Surrogate-model predictions

We ran ML-r2SCAN+rVV10 on the AgMg(110)/C-ended Ti₃AlC(111) interface (remark: this method has passed no lab check, and failed one on pairs that react) and found that its work of separation (WoS) is 2.77 J/m2.
We ran ML-r2SCAN+rVV10 on the B1 NdTe(100)/tetragonal TaRu(110) interface and found that its work of interfacial separation is 2.25 J/m2.
We ran ML-r2SCAN+rVV10 on the hexagonal Re(0001)/FeSi-type PdGa(110) interface and found that its work of interfacial separation is 3.64 J/m2.
We ran ML-r2SCAN+rVV10 on the CuZn(110)/GaPO₄(011̄2) interface (remark: this method failed a lab check: a work of adhesion's change between two substrates) and found that its work of separation (WoS) is 0.81 J/m2.
When the tetragonal TaP(001)/tetragonal BaHfN₂(001) interface is calculated with ML-r2SCAN+rVV10 (remark: this method failed a lab check: work of separation), the work of interfacial separation is 1.66 J/m2.
When the Pt(111)/V-ended V₃Si(001) interface is calculated with ML-r2SCAN+rVV10 (remark: this method has passed no lab check, and failed one on pairs that react), the work of separation (WoS) is 5.05 J/m2.
When Cr(110) on NaTaO3(120) (orthorhombic perovskite structure) is calculated with ML-r2SCAN+rVV10 (remark: this method failed a lab check: a work of adhesion's change between two substrates), the work of separation (WoS) is 1.49 J/m2.
When Fd-3m ZrMo2(110) on R-3m RbLaS2(10-14) is calculated with ML-r2SCAN+rVV10 (remark: this method failed a lab check: work of separation), the work of interfacial separation is 1.5 J/m2.
When the orthorhombic RuAs₂(001)/rhombohedral SrCN₂(112̄0) interface is calculated with ML-r2SCAN+rVV10, the work of interfacial separation is 0.95 J/m2.
When I41md NbP(001) on Pnma NaMgF3(101) is calculated with ML-r2SCAN+rVV10 (remark: this method failed a lab check: work of separation), the work of interfacial separation is 0.89 J/m2.
When the orthorhombic PtGe₂(010)/cubic SrTl(110) interface is calculated with ML-r2SCAN+rVV10, the work of interfacial separation is 1.85 J/m2.
We ran ML-r2SCAN+rVV10 on Fm-3m Ir2P(110) on Pnna BiNbO4(010) (remark: this method failed a lab check: work of separation) and found that its work of interfacial separation is 0.74 J/m2.
When the Sb(0001)/TaN-ended Ta₂N(101̄1) interface is calculated with ML-r2SCAN+rVV10 (remark: this method has passed no lab check, and failed one on pairs that react), the work of separation (WoS) is 1.48 J/m2.
When the cubic SrF₂(111)/zircon-type YVO₄(100) interface is calculated with ML-r2SCAN+rVV10, the work of interfacial separation is 0.88 J/m2.
We ran ML-r2SCAN+rVV10 on the rhombohedral Ni₃S₂(101̄1)/hexagonal Ta₂GaC(0001) interface and found that its work of interfacial separation is 3.68 J/m2.
We ran ML-r2SCAN+rVV10 on the NaCl-type PaN(100)/face-centered cubic Au(111) interface and found that its work of interfacial separation is 2.62 J/m2.
We ran ML-r2SCAN+rVV10 on the tetragonal XeIF₇(001)/cubic Rb₂PbCl₆(100) interface and found that its work of interfacial separation is 0.17 J/m2.
When Pnma ZrPtGe(001) on Fd-3m Ge(111) is calculated with ML-r2SCAN+rVV10 (remark: this method failed a lab check: work of separation), the work of interfacial separation is 2.48 J/m2.
When the tetragonal WSi₂(110)/cubic Laves phase YRh₂(100) interface is calculated with ML-r2SCAN+rVV10, the work of interfacial separation is 3.7 J/m2.
We ran ML-r2SCAN+rVV10 on the trigonal HfTe₂(0001)/monoclinic Nb₂Se₃(101̄) interface and found that its work of interfacial separation is 0.33 J/m2.
We ran ML-r2SCAN+rVV10 on the hexagonal WN(0001)/rhombohedral In₆WO₁₂(0001) interface (remark: this method failed a lab check: work of separation) and found that its work of interfacial separation is 2.84 J/m2.
When the orthorhombic FeSe₂(001)/rhombohedral La₄Ti₃O₁₂(011̄2) interface is calculated with ML-r2SCAN+rVV10, the work of interfacial separation is 0.71 J/m2.
When the cubic V₃Sb(100)/face-centered cubic Pd(100) interface is calculated with ML-r2SCAN+rVV10, the work of interfacial separation is 4.41 J/m2.
We ran ML-r2SCAN+rVV10 on the fluorite-type PtIn₂(111)/hexagonal YCu₅(101̄0) interface and found that its work of interfacial separation is 2.22 J/m2.